Approximate values from a learned model for real and hypothetical materials:

ML-r²SCAN gives Cs1 K4 Nb8 O24 Y1 (space group P1) a total (electronic + ionic) dielectric constant of 53.5.
ML-r2SCAN, quasi-harmonic to first order gives Al1 C2 Nb1 Ti2 (space group P6₃/mmc) a r2SCAN-calculated average linear thermal expansivity at T = 300 K of 6.3 ppm/K.
ML-r2SCAN+rVV10 with HSE06 band edges predicts that a TiS₂ contact to ML MoSSe (Se side down) (remark: this method failed a lab check) has an n-SBH of 1.81 eV.
ML-r2SCAN+rVV10 predicts that a neutral Sb vacancy in RbSbS2 (space group C2/c) (Sb-rich) has an E_f of 2.28 eV.
ML-HSE06 + spin-orbit coupling gives GaN/In₀.₁₂₅Al₀.₈₇₅N, pseudomorphic on Al₀.₅Ga₀.₅N(0001) (remark: this method failed a lab check) a hole barrier from GaN into In₀.₁₂₅Al₀.₈₇₅N of 0.49 eV.
ML-r²SCAN predicts that a (110) slab of titanium dioxide (space group Pa-3) has a surface energy σ of 0.93 J m⁻².
ML-r²SCAN predicts that a (131) slab of B3 Nb1 Ni1 (space group Cmcm) has a workfunction of 4.71 eV.
ML-HSE predicts that a (100) slab of Ba2 F2 Mn1 Se2 (space group P-4m2) (from the bulk band edges) has an IP of 4.81 eV.
an ML model of a dielectric-dependent hybrid + spin-orbit coupling gives K₀.₅Ag₀.₅NbO₃/NaSbO₃, pseudomorphic on AgTaO₃(001) (remark: this method failed a lab check) an electron barrier from K₀.₅Ag₀.₅NbO₃ into NaSbO₃ of -0.59 eV.
ML-r²SCAN predicts that tin dissolved at low concentration in molybdenum (space group Im-3m) has an enthalpy of solution from the pure element of 0.58 eV.
an ML model of the study of adsorption in HSE06 (starting from r2SCAN's structures) predicts that the (010) surface of LuGe (space group Cmcm) has a CO adsorption energy (HSE06) of -1.09 eV.
ML-r2SCAN+rVV10 with HSE06 band edges gives F-43m ScAs(110) on Fm-3m Na2Se(111) a hole barrier from ScAs into Na₂Se of 0.77 eV.
ML-r²SCAN predicts that CsBiMoSe5 (space group P3) has an ε_elec from r2SCAN of 8.02.
an ML model of the study of a defect (r2SCAN+rVV10, against HSE06's band edges, with one trapped carrier's self-interaction removed) gives sulfur on the fluorine site in Ag2 F6 Th1 (space group P-62m) (remark: further charges may be stable) a defect formation energy at mid-gap under the most favorable growth conditions of 3.29 eV.
ML-r²SCAN predicts that the (100) surface of YMnPd4 (space group F-43m) has a workfunction of 4.26 eV.
ML-r2SCAN+rVV10 with HSE06 band edges predicts that ZrTe₂(0001) deposited on Li₂Te(111) (remark: this method failed a lab check) has an n-SBH of 2.94 eV.
ML-r2SCAN+rVV10 gives amorphous 71TiO₂–18.1Nb₂O₅–11La₂O₃ (mol%) (remark: a learned potential made the glass) a dens. of 4.65 g/cc.
ML-DD-RSH-CAM gives antisite nitrogen on the magnesium sublattice in magnesium cyanamide (space group I-42d) (remark: further charges may be stable) an acceptor ionization energy (0/-) of 2.96 eV.
ML-r²SCAN predicts that the (10-11) surface of CaRh4Ga2Al (space group R-3m) has a surface energy σ of 1.69 J m⁻².
ML-r²SCAN predicts that amorphous 64SnO₂–18TiO₂–12ZnO–6HfO₂ (mol%) (remark: a learned potential made the glass) has a static relative permittivity of 16.4.
ML-r²SCAN predicts that Ga1 In1 Pt2 Ta2 (space group P-4m2) (calculated at 300 K) has a k_L (no isotope scattering) of 16.0 W/(m K).
ML-r2SCAN+U gives F4 Ni1 Sr1 (space group I4/mcm) (remark: without LO-TO splitting) a highest-frequency Γ mode without LO–TO splitting of 500 cm^-1.
ML-HSE06 + spin-orbit coupling predicts that In₀.₉₃₇₅Al₀.₀₆₂₅As₀.₉₃₇₅Sb₀.₀₆₂₅/In₀.₇₅Al₀.₂₅As, pseudomorphic on GaSb(001) (remark: this method failed a lab check) has an electron barrier from In₀.₉₃₇₅Al₀.₀₆₂₅As₀.₉₃₇₅Sb₀.₀₆₂₅ into In₀.₇₅Al₀.₂₅As of 0.25 eV.
ML-r²SCAN gives a (01-12) slab of Ag1 O2 Y1 (space group R-3m) an IP of 5.22 eV.